These calculated values have been blurred a little, so none is exact

{"compound": "baddeleyite-type hafnium dioxide", "system": "Si substitutional on Hf paired with the O vacancy", "method": "approximate HSE06 hybrid DFT", "remark": "some electrons of Si_Hf–v_O(-4) may be the host's own", "(2-/4-) transition level above the valence band [eV]": 5.42}